Machine-learning estimates, not calculations

surrogate r2SCAN+rVV10 predicts that a Bi2O2S (110)/Cu2CdGeS4 (010) junction has a work of separation of 0.47 J/m².
surrogate r2SCAN+rVV10 gives R-3c Ti2O3(11-20) on Fm-3m LaTe(100) a work of separation of 1.35 J/m².